formula, symmetry, system, theory, result
BiLi2S4Si, "Fmm2, #42", at 300 kelvin, ML-DFT-r2SCAN, isotope-pure lattice thermal conductivity (LTC) 1.36 W/(m K)
lanthanum oxide iodide, "R-3m, #166", at 300 kelvin, ML-DFT-r2SCAN, isotope-pure lattice thermal conductivity (LTC) 5.4 W/(m K)
Ce16Cu2Zr3O40, I4/m, at 300 K, ML-DFT-r2SCAN, isotope-pure lattice thermal conductivity (LTC) 3.9 W/(m K)
AgLuS2, P21, -, ML-DFT-r2SCAN, "isotopically pure average lattice thermal conductivity at 300 K (r2SCAN, BTE) 1.08 W/(m K)"
CsO12P4Sm, "P-1, #2", temperature: 300, ML-DFT-r2SCAN, "isotopically pure average lattice thermal conductivity at 300 K (r2SCAN, BTE) 1.15 W/(m K)"
Nd2GeI2, R-3m, temperature: 300, ML-r²SCAN+D4, "isotopically pure average lattice thermal conductivity at 300 K (r2SCAN, BTE) 4.1 W/(m K)"
Ca2CdN2, "I4/mmm, #139", at 300 kelvin, ML-DFT-r2SCAN, isotope-pure lattice thermal conductivity (LTC) 10.3 W/(m K)
Ca3CoO12Ti2WY, "P-1, #2", at 300 kelvin, ML-r²SCAN+U, isotope-pure lattice thermal conductivity (LTC) 3.8 W/(m K)